{"formula": "nickel monoaluminide (110)/sodium fluoride (001) (rock salt type) stack", "xc": "ML-r2SCAN+rVV10 with HSE06 band edges", "n-type SBH [eV]": 3.32}
{"formula": "lead (001)/cadmium fluoride (110) (fluorite type) stack", "xc": "ML-r2SCAN+rVV10 with HSE06 band edges", "n-type SBH [eV]": 0.54}
{"formula": "osmium (0001)/calcium zirconate (001) (orthorhombic perovskite type) stack", "xc": "ML-r2SCAN+rVV10 with HSE06 band edges", "n-type SBH [eV]": 2.06}
{"formula": "sodium (110)/calcium oxide (110) (rock salt type) stack", "xc": "ML-r2SCAN+rVV10 with HSE06 band edges", "n-type SBH [eV]": 1.45}
{"formula": "Na(110) on Ta2O5(100) (B-type pentoxide structure)", "xc": "ML-r2SCAN+rVV10 with HSE06 band edges", "n-type SBH [eV]": 0.26}
{"formula": "CuPd(110) on MoO3(100) (molybdite structure)", "xc": "ML-r2SCAN+rVV10 with HSE06 band edges", "n-type SBH [eV]": 0.38}
{"formula": "cobalt (0001)/sodium chloride (001) (rock salt type) stack", "xc": "ML-r2SCAN+rVV10 with HSE06 band edges", "n-type SBH [eV]": 2.87}
{"formula": "Pt3Sn (111)/lithium gallate (010) (β-NaFeO2 type) stack", "xc": "ML-r2SCAN+rVV10 with HSE06 band edges", "n-type SBH [eV]": 2.13}
{"formula": "thallium (0001)/Al2SiO5 (101) (andalusite type) stack", "xc": "ML-r2SCAN+rVV10 with HSE06 band edges", "n-type SBH [eV]": 2.28}
{"formula": "tantalum (110)/sodium fluoride (110) (rock salt type) stack", "xc": "ML-r2SCAN+rVV10 with HSE06 band edges", "n-type SBH [eV]": 1.91}
{"formula": "silver (001)/disilicon dinitride oxide (010) (sinoite type) stack", "xc": "ML-r2SCAN+rVV10 with HSE06 band edges", "n-type SBH [eV]": 4.24}
{"formula": "copper (001)/K-terminated potassium magnesium fluoride (001) (cubic perovskite type) stack", "xc": "ML-r2SCAN+rVV10 with HSE06 band edges", "n-type SBH [eV]": 5.56}